These calculated values have been blurred a little, so none is exact

## 2H-AlN, Al-site Mg adjacent to Al-site B
approximate HSE06 results
pairing energy (neutral pair from neutral constituents, positive = bound): 1.01 eV

## monoclinic HfO2, O-site N adjacent to O-site N
approximate HSE06 results
ε(+4/+3) − Ev: 1.42 eV

## cubic GaAs (F-43m, no. 216), diffusion of interstitial Hf, zinc-blende, 1+ charge state, unpaired electrons: 3
approximate r²SCAN results
remark: The search reached its limit of time before it had tried every likely hop, so a lower path is likelier than usual; If the spin changes on the way, to 1 unpaired electrons, the barrier in r2SCAN could be as low as 0.88 eV
migration barrier in all three dimensions: 1.57 eV

## corundum (Al2O3), H in an interstitial position adjacent to Al-site C
approximate HSE06 results
pairing energy (neutral pair from neutral constituents, positive = bound): 5.41 eV

## sinoite (Si2N2O), O-on-N antisite
approximate HSE06 results
remark: some electrons of O_N(-3) may be the host's own
ε(-1/-3) − Ev: 6.14 eV

## bixbyite In2O3, O-site N adjacent to In-site Hf
approximate HSE06 results
remark: Hf_In–N_O(+5) has rearranged away from the named sites; Hf_In–N_O(+5) may not be converged; Hf_In–N_O(+3) has rearranged away from the named sites
ε(+5/+3) − Ev: 0.58 eV

## molybdenite (MoS2) (P63/mmc, no. 194), Mo-site W adjacent to S-site N
approximate HSE06 results
pairing energy (EF at midgap, positive = bound): -0.28 eV

## diamond cubic Si (Fd-3m), Au on Si's site next to B on Si's site
approximate HSE06 results
remark: at or just beyond a band edge in HSE06
ε(+2/+1) − Ev: 0.46 eV